| formula | theory | remark | electron barrier from β-Al1.5In0.5O3 into β-AlIn0.25Ga0.75O3 [eV] |
|---|---|---|---|
| junction between β-Al1.5In0.5O3 and β-AlIn0.25Ga0.75O3 on a (010) β-Ga2O3 substrate | an ML model of a dielectric-dependent hybrid with spin–orbit coupling | this method failed a lab check | -0.19 |